Output of a DFT surrogate for possibly hypothetical materials.

With ML-r2SCAN, we obtain for orthorhombic Pd2GeSi (space group Pmc21) a density of 8.45 g/cm³.